Surrogate-model predictions (not first-principles results).

amorphous Al0.7Lu0.3O1.5 on InAs
functional: ML-r²SCAN with hybrid band edges
remark: a learned potential made the glass; this method failed a lab check
conduction band offset (CBO, Al₀.₇Lu₀.₃O₁.₅ minus InAs): 3.50 eV

In₂AsP(001) with a Zr₂Pd overlayer
functional: ML-r²SCAN with HSE06 band edges
remark: this method failed a lab check
n-type Schottky barrier height: -0.12 eV

Sr₄Hf₃SnO₁₂ (P-1, triclinic)
functional: an ML model of an optimally tuned hybrid with spin-orbit coupling
predicted bandgap energy: 6.92 eV

La₂AlSe₅ (P1, triclinic)
functional: ML-r²SCANh
remark: without LO-TO splitting
highest optical phonon frequency at Γ: 394 cm-1

VTeSe (P3m1, trigonal)
functional: ML-r²SCAN+rVV10
B0: 35.1 GPa

ZrNi3 on H-terminated diamond(001)
functional: ML-r²SCAN with HSE06 band edges
remark: this method failed a lab check
n-type Schottky barrier height: 4.25 eV

lithium ytterbium oxide (LiYbO₂) (R-3, rhombohedral), 300 K
functional: ML-DFT (r2SCAN)
lattice thermal conductivity κl in the absence of isotopic disorder: 5.6 W/(m·K)

BaₓPb₁₋ₓSnO₃ (x = 0.5)/BiGaO₃ heterojunction on a (001) KNbO₃ substrate
functional: an ML model of a dielectric-dependent hybrid + SOC
remark: this method failed a lab check
valence band offset (Ba₀.₅Pb₀.₅SnO₃ relative to BiGaO₃): -0.75 eV

AgGeAs(1 0 0) (C2, monoclinic)
functional: ML-r²SCAN+rVV10
electron work function: 4.73 eV

TlCrF₄ (Pnma, orthorhombic)
functional: ML-r²SCAN+U
shear modulus G: 25.2 GPa

SiO₂/HfO₂ (amorphous, oxide dipole layer with B/Sr = 50/50)
functional: ML-DFT (r2SCAN)
remark: a learned potential made the glass; this method failed a lab check; the HfO2 is largely crystalline
threshold voltage shift: -0.783 V

TlZrS2F (P21/m), (11-3) surface
functional: ML-DFT (r2SCAN)
VBM depth below vacuum: 5.86 eV

MgBeHgGe₂P₆ (Aem2, orthorhombic)
functional: ML-DFT (r2SCAN)
hole effective mass mp*: 0.53 m_e

Mn₂Ru₂O₇ (Fd-3m, cubic)
functional: ML-DFT (r2SCAN)
predicted bandgap energy: 0.00 eV

Ag2GaSbS4 (Pmn21)
functional: ML-HSE06 + SOC
electron effective mass m*: 0.57 m_e

MoIr on InAlAs2(110)
functional: ML-DFT (r2SCAN)
energy per unit interface area: 1.19 J m⁻²